Estimated by a model fitted to DFT

Formula; Functional; Remark; Work of separation [J/m²]
ZnSe(110)/Mg2Sn(110); surrogate r2SCAN+rVV10; -; 0.51
Pnma GeS(001) on Fm-3m NaH(100); surrogate r2SCAN+rVV10; -; 0.26
Zr2InN(0001)/Li2O(111); surrogate r2SCAN+rVV10; this method failed a lab check: work of separation; 1.16
hexagonal C(0001)/Ta2B(001); surrogate r2SCAN+rVV10; -; 1.09
Cu3Au(111) on a SiO2(101) (α-cristobalite type) substrate; surrogate r2SCAN+rVV10; this method failed a lab check: a work of adhesion's change between two substrates; 0.3
CdBr2(0001) [4H polytype]/MoSe2(0001); surrogate r2SCAN+rVV10; -; 0.24
TiSi2(111) (Fddd)/MgF2(100); surrogate r2SCAN+rVV10; this method failed a lab check: work of separation; 0.26
Ta2C(10-10)/As(0001); surrogate r2SCAN+rVV10; -; 3.16
Pb(111) on an aluminium diboride-type YB2(10−11) substrate; surrogate r2SCAN+rVV10; this method has passed no lab check, and failed one on pairs that react; 1.59
Nb5Se4(100)/TaAs(001); surrogate r2SCAN+rVV10; -; 2.03
Mo3Te4(01-12)/LaPb3(100); surrogate r2SCAN+rVV10; -; 1.01
Fm-3m Au(100) on R-3m RbSmS2(0001); surrogate r2SCAN+rVV10; this method failed a lab check: work of separation; 0.39
YIr2(100)/Cu2ZnSnS4(001); surrogate r2SCAN+rVV10; this method failed a lab check: work of separation; 3.01
Ca(001) on a rock salt-type NaF(110) substrate; surrogate r2SCAN+rVV10; this method failed a lab check: a work of adhesion's change between two substrates; 0.71
Ga(111)/AgGaTe2(110); surrogate r2SCAN+rVV10; this method failed a lab check: work of separation; 0.84
TaTe4(100)/Ba2SnO4(001); surrogate r2SCAN+rVV10; this method failed a lab check: work of separation; 0.36